Task: estimate the ML-DFT (r2SCAN) result for the (10-17) surface of Hf2In (space group P63/mmc).
Answer: work function 3.99 eV

Q: What does ML-r2SCAN+rVV10 with HSE06 band edges give for Ho-site Zr in CsHoCdTe3 (cesium holmium cadmium telluride) (space group Cmcm, no. 63) (remark: further charges may be stable; 4f levels left out)?
A: The transition level above valence band (+1/0) is 1.14 eV.

Task: estimate the ML-r2SCAN+rVV10 with HSE06 band edges result for Fm-3m Li2Te(111) on Cmc21 BaZnF4(110).
Answer: valence offset (film less substrate) 4.14 eV

Q: What does ML-DFT (r2SCAN) give for Ac1 F1 O1 (space group P4/nmm, no. 129) (remark: without LO-TO splitting)?
A: The top optical phonon is 426 cm⁻¹.